{"compound": "C3H7N3O4S", "space_group": "No. 14", "method": "ML-r2SCAN+rVV10", "effective mass (holes) [m0]": 10}
{"compound": "Fr3Li2AtO6", "space_group": "C2/m", "method": "ML-r2SCAN meta-GGA", "effective mass (holes) [m0]": 5}
{"compound": "Zn2CrRu3O8", "space_group": "No. 148", "method": "ML-r2SCAN+U", "effective mass (holes) [m0]": 5}
{"compound": "RbU2Mn2FeCl16", "space_group": "No. 62", "method": "ML-r2SCAN+U+rVV10", "effective mass (holes) [m0]": 20}
{"compound": "Ga2Po5", "space_group": "No. 87", "method": "ML-r2SCAN+rVV10", "effective mass (holes) [m0]": 0.3}
{"compound": "NbSnBi2ClO6", "space_group": "No. 1", "method": "ML-r2SCAN+rVV10", "effective mass (holes) [m0]": 1.5}
{"compound": "InTi2(PN4)3", "space_group": "R-3c", "method": "ML-r2SCAN+U", "effective mass (holes) [m0]": 1.5}
{"compound": "GaScO3", "space_group": "R3c", "method": "ML-r2SCAN, averaged at 300 K, over all directions", "average hole effective mass [m0]": 3.1}